Throughout this document, values are a machine-learned model's estimates of what the named functional would produce, not calculations or measurements. Some random noise has been added.

Method: ML-predicted DFT (r2SCAN); property: segregation energy (negative when the best interface site is more stable than a site inside the semiconductor); structure: the Zn_Ge substitutional defect at the interface between W and Ge(110) (remark: an idealized interface); value: -0.8 eV.
In ML-predicted hybrid DFT (HSE06), the binding energy of the complex (neutral defects, positive if bound) associated with a vacancy of Se next to interstitial Au in 2H-WSe2 (P63/mmc) is 2.3 eV.
The ML-predicted DFT (r2SCAN) result for the bulk-to-interface transfer energy (dopant energy at the best interface site minus that in the semiconductor) of the VSi2 (CrSi2 type)/Ge(111) heterointerface hosting aluminum at a site normally held by Ge (remark: an idealized interface) is about -0.9 eV.
As for the (Cd_Ge–Mn_Ge) defect complex in zincblende Si0.5Ge0.5 (an ordered alloy), the binding energy (positive if they attract) (between neutral defects) with ML-predicted hybrid DFT (HSE06) comes out at 0.4 eV.
Within ML-predicted DFT (r2SCAN), the interface segregation energy (lowest-energy interface site minus semiconductor bulk site) for one titanium atom in an interstitial position at the interface of Ir on Si(001) (remark: an idealized interface) comes to -1.6 eV.
Next is silver at an interstitial site attached to a cluster of two Te substituted next to a vacancy in diamond-cubic Ge (Fd-3m) (remark: all defects neutral), where ML-predicted hybrid DFT (HSE06) puts the interstitial-to-cluster binding energy at 2.5 eV.
